According to ML-r²SCAN+rVV10, the 1L GaSe/Ca2N interface has an unrelaxed W_sep of 1.47 J m-2.

At the ML-r²SCAN+rVV10 level, the 1L PtTe2/Os(10-10) interface shows an unrelaxed W_sep of 2.29 J m-2.

According to ML-r²SCAN+rVV10, monolayer WSSe (S side down) on RhTe2 has an unrelaxed W_sep of 0.31 J m-2.

At the ML-r²SCAN+rVV10 level, the 1L GaTe/Nb2CS2 interface shows an unrelaxed W_sep of 0.27 J m-2.

At the ML-r²SCAN+rVV10 level, the 1L SnSe2/Al(111) interface shows an unrelaxed W_sep of 4.88 J m-2.

At the ML-r²SCAN+rVV10 level, the 1L MoSSe (Se side down)/Rh(100) interface shows an unrelaxed W_sep of 1.57 J m-2.

According to ML-r²SCAN+rVV10, the 1L GaSe/Cd(0001) interface has an unrelaxed W_sep of 0.34 J m-2.

At the ML-r²SCAN+rVV10 level, the 1L GaSe/VS2 interface shows an unrelaxed W_sep of 0.27 J m-2.

According to ML-r²SCAN+rVV10, the 1L GaS/Cu3Au(111) interface has an unrelaxed W_sep of 0.50 J m-2.

At the ML-r²SCAN+rVV10 level, the 1L arsenene/HfSiS interface shows an unrelaxed W_sep of 0.27 J m-2.

According to ML-r²SCAN+rVV10, the 1L MoSi2N4/Pt(110) interface has an unrelaxed W_sep of 0.72 J m-2.

According to ML-r²SCAN+rVV10, the 1L MoTe2/Sn(100) interface has an unrelaxed W_sep of 0.42 J m-2.

According to ML-r²SCAN+rVV10, the 1L GaTe/PtTe2 interface has an unrelaxed W_sep of 0.24 J m-2.

At the ML-r²SCAN+rVV10 level, the 1L Bi2Te3/As(01-12) interface shows an unrelaxed W_sep of 0.33 J m-2.

At the ML-r²SCAN+rVV10 level, monolayer MoSe2 on ZrSiSe shows an unrelaxed W_sep of 0.29 J m-2.

According to ML-r²SCAN+rVV10, the 1L PtS2/Ni(100) interface has an unrelaxed W_sep of 2.09 J m-2.

At the ML-r²SCAN+rVV10 level, the 1L SnS/As(01-12) interface shows an unrelaxed W_sep of 0.41 J m-2.

According to ML-r²SCAN+rVV10, the 1L TiS3/Cr(110) interface has an unrelaxed W_sep of 5.47 J m-2.

At the ML-r²SCAN+rVV10 level, the 1L MoSSe (Se side down)/Cd(10-10) interface shows an unrelaxed W_sep of 0.43 J m-2.

According to ML-r²SCAN+rVV10, monolayer BiOI on Zr(0001) has an unrelaxed W_sep of 1.17 J m-2.

According to ML-r²SCAN+rVV10, the 1L HfS2/Pb(100) interface has an unrelaxed W_sep of 0.41 J m-2.

At the ML-r²SCAN+rVV10 level, monolayer PdS2 on Ti(11-20) shows an unrelaxed W_sep of 7.55 J m-2.

According to ML-r²SCAN+rVV10, the 1L ZrS2/Ta(111) interface has an unrelaxed W_sep of 2.98 J m-2.

At the ML-r²SCAN+rVV10 level, monolayer MoTe2 on IrTe2 shows an unrelaxed W_sep of 0.35 J m-2.

At the ML-r²SCAN+rVV10 level, the 1L MoSi2N4/PdTe2 interface shows an unrelaxed W_sep of 0.27 J m-2.

According to ML-r²SCAN+rVV10, the 1L MoSSe (S side down)/ZrSiTe interface has an unrelaxed W_sep of 0.29 J m-2.

At the ML-r²SCAN+rVV10 level, the 1L h-BN/Pd(100) interface shows an unrelaxed W_sep of 0.62 J m-2.

According to ML-r²SCAN+rVV10, monolayer PbI2 on In(001) has an unrelaxed W_sep of 0.24 J m-2.

At the ML-r²SCAN+rVV10 level, monolayer SnO on ZrC(100) shows an unrelaxed W_sep of 0.57 J m-2.

At the ML-r²SCAN+rVV10 level, the 1L MoS2/Cu(110) interface shows an unrelaxed W_sep of 1.13 J m-2.

According to ML-r²SCAN+rVV10, the 1L BiOCl/Sb(01-12) interface has an unrelaxed W_sep of 0.26 J m-2.

At the ML-r²SCAN+rVV10 level, the 1L BiOI/Au(110) interface shows an unrelaxed W_sep of 0.52 J m-2.